Machine-learning estimates, not calculations

{"formula": "cubic SrS(100)/hexagonal AlN(10-10) interface", "xc": "estimated r²SCAN+rVV10", "separation work [J/m2]": 0.8}